crystal & symmetry & method & remark & result \\
\hline
AcYAsS & R3m, #160 & ML-r²SCAN+rVV10 & - & mean imaginary part of the interband dielectric function from 800 to 2500 nm 1.6 \\
Na₂NbV₉O₂₂ & P1, #1 & ML-r²SCAN+U+rVV10 shifted to the HSE06 gap & - & optical absorption edge at 1 μm⁻¹ (direct transitions only) 1.85 eV \\
C₅H₁₁MnNO₆ & Cc, #9 & ML-r²SCAN+U+rVV10 & - & width of the magnon spectrum 0.87 meV \\
YNiF5 & C2/c & ML-r²SCAN+U shifted to the HSE06 gap & - & optical absorption edge at 1 μm⁻¹ (direct transitions only) 6.80 eV \\
CuPd(110) on TaN-ended Ta2N(10−11) (ε-Fe2N structure) & - & ML-r²SCAN+rVV10 & this method failed a lab check & effective work of adhesion min(W_sep, 2γ_metal) 3.07 J m-2 \\
CaCdBr₄ & P2/m, #10 & ML-r²SCAN+rVV10 & - & hole DOS mass m_dh 4.1 m_e \\
YNi₄Zn₂ & Cmmm, #65 & ML-DFT (r2SCAN) & - & longitudinal sound velocity 5.17 km/s \\
Ba₃Dy₂O₈ & R-3m, #166 & ML-r²SCAN shifted to the HSE06 gap & - & ideal solar conversion efficiency of a 0.5 micron thick PV cell without phonon-assisted absorption 0.0 % \\
Cs₃LaTa₂O₈ & P-3m1, #164 & ML-DFT (r2SCAN) & - & energy offset between the first and second valence bands 0.000 eV \\
ScGa₈Ge₇IrRh₁₅ & I4/mmm, #139 & ML-DFT (r2SCAN) & - & worst-axis resistivity scaling figure of merit ρ_0 × λ 33.8 ×10⁻¹⁶ Ω m² \\
La2CoPdAs & P4/mmm & ML-DFT (r2SCAN) & - & imaginary part of the dielectric function at 633 nm 16.7 \\
Hf₂Co₃Ga & P-3m1, #164 & ML-DFT (r2SCAN) & - & current spin polarisation P 98 % \\